Estimates, from a fitted model

Columns: ML-estimated heat of formation [eV/at.]; ML-estimated volume per atom [Å³]
IrPo | 0.10 21.1
Ru$_3$Th | -0.18 17.48
K2PoBr4 | -1.30 36.1
Am2Al4CrPd10Pt3 | -0.75 15.71
UAg$_3$O$_3$N | -1.33 14.66
UGe$_2$O$_6$ | -2.56 12.44
Th$_3$La$_3$P$_7$ | -1.69 25.4
Co$_2$Np$_3$O$_8$ | -2.88 12.38
NiU2O7 | -2.86 13.52
Au$_3$Pu | -0.54 19.63
PuNaCs$_2$O$_6$ | -2.10 17.99
LaTh$_3$ | -0.03 34.6
NpSi3O8 | -3.22 13.26
PuGe$_3$ | -0.48 19.02
Li$_{0.8}$Na$_{1.2}$O$_7$U$_2$ | -3.01 13.41
UNaH$_2$N$_3$ | -0.76 12.59